Surrogate-model predictions

Ga(010)/YTaO₄(010)
functional: estimated r2SCAN+rVV10
remark: this method failed a lab check: a work of adhesion's change between two substrates
work of separation: 0.66 J m⁻²

film of α-GaGeTe(0001) on TiO₂(110) [P4₂/mnm]
functional: estimated r2SCAN+rVV10
work of separation: 0.18 J m⁻²

Imma NiFe2O4(100) [spinel (110)] on Pnma SrSnO3(001)
functional: estimated r2SCAN+rVV10
work of separation: 3.09 J m⁻²

film of orthorhombic BaCu₂Se₂(001) on SiO₂(101) [P4₁2₁2]
functional: estimated r2SCAN+rVV10
work of separation: 1.92 J m⁻²

film of hexagonal SrAg₅(101̄0) on cubic HoTl(110)
functional: estimated r2SCAN+rVV10
work of separation: 1.83 J m⁻²

film of monoclinic ZrSe₃(001) on monoclinic LaTaO₄(100)
functional: estimated r2SCAN+rVV10
work of separation: 0.49 J m⁻²

film of TiSi₂(010) [Cmcm] on cubic Rb₂PtCl₆(111)
functional: estimated r2SCAN+rVV10
remark: this method failed a lab check: work of separation
work of separation: 1.4 J m⁻²

film of cubic LaZn(111) on cubic ZrRu(100)
functional: estimated r2SCAN+rVV10
work of separation: 3.85 J m⁻²

film of orthorhombic TiSi(001) on tetragonal FePt(001)
functional: estimated r2SCAN+rVV10
work of separation: 4.2 J m⁻²

film of hexagonal NbSi₂(0001) on orthorhombic CaAg(010)
functional: estimated r2SCAN+rVV10
work of separation: 1.81 J m⁻²

film of tetragonal Nb₄O₅(100) on fcc Rh(110)
functional: estimated r2SCAN+rVV10
work of separation: 4.41 J m⁻²

La(001)/CaCO₃(101̄4)
functional: estimated r2SCAN+rVV10
remark: this method failed a lab check: a work of adhesion's change between two substrates
work of separation: 0.61 J m⁻²

P6/mmm YSi2(10-11) on Cmc21 ZrGeTe4(010)
functional: estimated r2SCAN+rVV10
remark: this method failed a lab check: work of separation
work of separation: 0.53 J m⁻²

film of hexagonal ScB₂(0001) on orthorhombic Cu₃Sn(001)
functional: estimated r2SCAN+rVV10
work of separation: 3.03 J m⁻²

film of tetragonal Cu₂CdGeSe₄(001) on tetragonal Sr₂ZnN₂(001)
functional: estimated r2SCAN+rVV10
work of separation: 0.82 J m⁻²

film of cubic RbF(100) on monoclinic HfS₃(001)
functional: estimated r2SCAN+rVV10
work of separation: 0.23 J m⁻²

film of B2 TiTc(100) on cubic MgRh₂O₄(100)
functional: estimated r2SCAN+rVV10
remark: this method failed a lab check: work of separation
work of separation: 5.48 J m⁻²

film of tetragonal Nb₅Te₄(100) on pyrochlore Bi₂Ir₂O₇(110)
functional: estimated r2SCAN+rVV10
work of separation: 1.54 J m⁻²

Pm-3m RuAl(110) on P63/mmc Co(10-10)
functional: estimated r2SCAN+rVV10
work of separation: 4.22 J m⁻²

P6/mmm YGa2(0001) on P63/mmc Ti2AlC(0001)
functional: estimated r2SCAN+rVV10
work of separation: 3.66 J m⁻²

Pnma Cr3C(010) on Pm-3m MgPd(100)
functional: estimated r2SCAN+rVV10
work of separation: 4.14 J m⁻²

I-4 Ni3P(110) on I4/mcm Hf2Si(001)
functional: estimated r2SCAN+rVV10
work of separation: 4.17 J m⁻²

film of cubic CuI(100) on hexagonal BeO(101̄0)
functional: estimated r2SCAN+rVV10
work of separation: 0.43 J m⁻²

film of mullite-type Bi₂Al₄O₉(010) on tetragonal Si₃Ge(112) [diamond structure (110)]
functional: estimated r2SCAN+rVV10
work of separation: 1.39 J m⁻²